Predictions of a model fitted to DFT (not simulated directly)

ML-r2SCAN, quasi-harmonic to first order run on hexagonal ScMnO3 finished: direction-averaged linear expansion coefficient αL(300 K) computed with the r2SCAN functional = 7.5 ppm/K
ML-r²SCAN run on Ru3ZrPb4O12 (I4mm, tetragonal) finished: orientation-averaged linear expansion coefficient α(300 K) = 6.4 ppm/K
ML-r2SCAN, quasi-harmonic to first order run on BaAlCoSiO6 (P21) finished: direction-averaged linear expansion coefficient αL(300 K) computed with the r2SCAN functional = 7.8 ppm/K
ML-r²SCAN run on ordered Hf1.5Zr0.5GeN4 (Cc, monoclinic) finished: orientation-averaged linear expansion coefficient α(300 K) = 5.3 ppm/K
ML-r²SCAN run on ZnBa2Pd9 (P4/mmm, tetragonal) finished: orientation-averaged linear expansion coefficient α(300 K) = 15.3 ppm/K
ML-r2SCAN, quasi-harmonic to first order run on Pt2ZnTi4Sc3Hf2S3 (I4/mcm, tetragonal) finished: direction-averaged linear expansion coefficient αL(300 K) computed with the r2SCAN functional = 9.4 ppm/K
ML-r2SCAN, quasi-harmonic to first order run on Sc2SrO4 (Fd-3m, cubic) finished: direction-averaged linear expansion coefficient αL(300 K) computed with the r2SCAN functional = 7.4 ppm/K
ML-r²SCAN run on V9S (P4/mmm, tetragonal) finished: orientation-averaged linear expansion coefficient α(300 K) = 8.6 ppm/K
ML-r2SCAN, quasi-harmonic to first order run on ZrNi2O4 (P4322, tetragonal) finished: direction-averaged linear expansion coefficient αL(300 K) computed with the r2SCAN functional = 6.8 ppm/K
ML-r²SCAN run on Nb5Sb6 (Cmmm, orthorhombic) finished: orientation-averaged linear expansion coefficient α(300 K) = 9.1 ppm/K
ML-r2SCAN+rVV10, quasi-harmonic to first order run on CdAg4P12 (P21/c, monoclinic) finished: direction-averaged linear expansion coefficient αL(300 K) computed with the r2SCAN functional = 11.2 ppm/K
ML-r²SCAN run on Sn2AuRh (P-3m1, trigonal) finished: orientation-averaged linear expansion coefficient α(300 K) = 12.4 ppm/K
ML-r2SCAN, quasi-harmonic to first order run on BiSc3O6 (P321) finished: direction-averaged linear expansion coefficient αL(300 K) computed with the r2SCAN functional = 8.0 ppm/K
ML-r²SCAN run on HgNa2Ge2S6 (Cc, monoclinic) finished: orientation-averaged linear expansion coefficient α(300 K) = 18.5 ppm/K
ML-r2SCAN, quasi-harmonic to first order run on MgTl4NiO8 (Pca21) finished: direction-averaged linear expansion coefficient αL(300 K) computed with the r2SCAN functional = 8.9 ppm/K
ML-r2SCAN, quasi-harmonic to first order run on Ta3KO8 (P21/c, monoclinic) finished: direction-averaged linear expansion coefficient αL(300 K) computed with the r2SCAN functional = 7.7 ppm/K